| compound | method | interfacial energy γ [J/m²] |
|---|---|---|
| MgGa2/O-terminated diamond(100) Schottky contact | ML-r2SCAN | -3.8 |
| PdIn/aluminum antimonide (001) Schottky contact | ML-r2SCAN | 0.4 |
| Mg2Au/3C-SiC(100) Schottky contact | ML-r2SCAN | 1.7 |
| Pd2Ge/6H-SiC(0001) Schottky contact | ML-r2SCAN | 1.6 |
| PtGa2/SiGe(100) Schottky contact | ML-r2SCAN | 0.8 |
| ZrNi3 on diamond(110) | ML-r2SCAN | 3.8 |
| tin/gallium phosphide (100) Schottky contact | ML-r2SCAN | 0.6 |
| PdGa5/aluminum nitride (000-1) Schottky contact | ML-r2SCAN | 1.5 |
| VCoSi on AlGaN2(0001) | ML-r2SCAN | 2.3 |
| ScNi2 on 6H-SiC(0001) | ML-r2SCAN | 1.1 |
| MgAu/β-Ga2O3(100) Schottky contact | ML-r2SCAN | -2.2 |
| tantalum monoboride/gallium nitride (000-1) Schottky contact | ML-r2SCAN | 1.8 |
| titanium trialuminide/β-Ga2O3(001) Schottky contact | ML-r2SCAN | -1.9 |
| Mg3La/germanium(100) Schottky contact | ML-r2SCAN | -0.8 |
| ZrOs2/6H-SiC(000-1) Schottky contact | ML-r2SCAN | 1.1 |
| LaIr5/cadmium selenide (10-10) Schottky contact | ML-r2SCAN | -0.6 |
| gadolinium monosilicide/Ga2AsSb(001) Schottky contact | ML-r2SCAN | -0.3 |
| TiZn3/germanium(100) Schottky contact | ML-r2SCAN | 0.7 |
| LaPd5/indium phosphide (110) Schottky contact | ML-r2SCAN | -0.4 |
| dimolybdenum nitride/AlGaN2(0001) Schottky contact | ML-r2SCAN | 1.3 |
| YNi3 on CdSe(000-1) | ML-r2SCAN | -0.7 |
| NbRh3/indium phosphide (110) Schottky contact | ML-r2SCAN | 0.3 |
| ditungsten boride/cadmium selenide (000-1) Schottky contact | ML-r2SCAN | 1.9 |
| Hf3Si2 on SiGe(110) | ML-r2SCAN | 1.1 |
| Ti3Cu4/O-terminated diamond(100) Schottky contact | ML-r2SCAN | -5.5 |
| ruthenium dioxide/diamond(100) Schottky contact | ML-r2SCAN | 2.4 |
| ZrRuSi/β-Ga2O3(001) Schottky contact | ML-r2SCAN | -0.8 |
| Cr3Si on AlGaN2(10-10) | ML-r2SCAN | 2.7 |
| TiRe/diamond(100) Schottky contact | ML-r2SCAN | 3.3 |
| Sn on CdSe(0001) | ML-r2SCAN | 0.2 |
| ScZn12 on 4H-SiC(000-1) | ML-r2SCAN | 1.7 |
| HfW2/Ga2AsSb(001) Schottky contact | ML-r2SCAN | 0.6 |